According to ML-r²SCAN+rVV10, monoclinic In₂S₅ (space group #12) has a bandgap pressure coefficient α_P of 9 meV/GPa.

At the ML-DFT-r2SCAN level, hexagonal LiMg₄Al₂H₁₃ (space group #194) shows a bandgap pressure coefficient α_P of -5 meV/GPa.

According to ML-r²SCAN+rVV10, HfNI (space group R-3m) has a bandgap pressure coefficient α_P of -8 meV/GPa.

At the ML-r²SCAN+rVV10 level, orthorhombic Ga₂Te₃P₂S₃ (space group #63) shows a bandgap pressure coefficient α_P of -121 meV/GPa.

At the ML-r²SCAN+rVV10 level, monoclinic C₇H₇MgSO₆ (space group #15) shows a bandgap pressure coefficient α_P of -59 meV/GPa.

At the ML-r²SCAN+rVV10 level, AsNbO4 (space group P21/m) shows a bandgap pressure coefficient α_P of -14 meV/GPa.

According to ML-DFT-r2SCAN, LaF3 (space group P63cm) has a bandgap pressure coefficient α_P of 53 meV/GPa.

According to ML-DFT-r2SCAN, CsRbBeF4 (space group R-3m) has a bandgap pressure coefficient α_P of 180 meV/GPa.

According to ML-r²SCAN+U, monoclinic Sr₃Rh₂O₈ (space group #5) has a bandgap pressure coefficient α_P of -7 meV/GPa.

At the ML-DFT-r2SCAN level, K2Ac2Tm2Te4S3 (space group P21/c) (remark: 4f levels left out) shows a bandgap pressure coefficient α_P of -69 meV/GPa.

According to ML-DFT-r2SCAN, Ca3MgPdO6 (space group P21/c) has a bandgap pressure coefficient α_P of 12 meV/GPa.

At the ML-DFT-r2SCAN level, trigonal KInW₂O₈ (space group #164) shows a bandgap pressure coefficient α_P of 23 meV/GPa.

According to ML-DFT-r2SCAN, rhombohedral Y₇H₂O₇F₅ (space group #146) has a bandgap pressure coefficient α_P of 15 meV/GPa.

At the ML-r²SCAN+U level, orthorhombic Ba₂MnO₄ (space group #62) shows a bandgap pressure coefficient α_P of -2 meV/GPa.

At the ML-r²SCAN+rVV10 level, triclinic KRb₃F₄ (space group #2) shows a bandgap pressure coefficient α_P of 130 meV/GPa.

At the ML-DFT-r2SCAN level, rhombohedral Ca₂CuGe₃F₁₂ (space group #148) shows a bandgap pressure coefficient α_P of -38 meV/GPa.

At the ML-r²SCAN+U level, monoclinic LaCr₂O₅ (space group #5) shows a bandgap pressure coefficient α_P of -5 meV/GPa.

According to ML-r²SCAN+rVV10, orthorhombic TaOF₃ (space group #39) has a bandgap pressure coefficient α_P of -22 meV/GPa.

According to ML-r²SCAN+rVV10, Si16H23NO8 (space group P1) has a bandgap pressure coefficient α_P of -105 meV/GPa.

According to ML-DFT-r2SCAN, triclinic Sr₆Mg₆PbO₂₂ (space group #2) has a bandgap pressure coefficient α_P of 21 meV/GPa.

At the ML-DFT-r2SCAN level, Y3Ga5O12 (space group Ia-3d) shows a bandgap pressure coefficient α_P of 39 meV/GPa.

According to ML-r²SCAN+U, CaGa2(P2O7)2 (space group Cm) has a bandgap pressure coefficient α_P of 74 meV/GPa.